Approximate values from a learned model for real and hypothetical materials (not calculations):

Q: What does ML-r2SCAN+rVV10 give for Cr₂O₃(011̄2) [R3̄c]/RbO(011) [Immm] (remark: this method failed a lab check)?
A: The interfacial work of separation is 0.42 J/m2.